Properties predicted by machine learning for known or invented materials (not first-principles results)

We ran ML-DFT (r2SCAN) on a SnIn2ZnN4(230) slab [No. 31] and found that its ionization energy is 5.33 eV.
When a Sn3Nb5CsO16(20-1) slab [No. 12] is calculated with ML-r2SCAN+U, the ionization energy is 5.38 eV.
When the (21-2) surface of CdH2Se2O8 [P21/c] is calculated with ML-DFT (r2SCAN), the ionization energy is 8.40 eV.
When a ScHf2CN5(001) slab [No. 12] is calculated with ML-DFT (r2SCAN), the ionization energy is 6.19 eV.